an ML model of the study of adsorption in HSE06+D4 (starting from r2SCAN's structures) predicts that the (10-14) Ac2AlB14 surface in R-3m has an adsorption energy of OH by HSE06+D4 of -2.04 eV.
ML-DFT-r2SCAN predicts that the (1 1 4) FePd3Ni4 surface in I4/mmm has a work function of 4.88 eV.